ML estimates:

[ML-r2SCAN] a-Ti15Ge5B42N38 (remark: a learned potential made the glass): ΔE_form = -1.0 eV per atom
[ML-r2SCAN+rVV10 with HSE06 band edges] monoclinic BiVO4 (010) contacted by cubic Au (110) (remark: this method failed a lab check): n-type Schottky barrier = 0.4 eV
[ML-HSE06] Mg6Sn6SbAs10P3 (P-1), P on As's site (remark: further charges may be stable): charge-state transition level (+/0) referenced to the VBM = 0.0 eV
[ML-r2SCAN] FeRh9Zn2 (No. 123), neutral zinc vacancy (VZn), Zn-rich conditions: E_form = 2.4 eV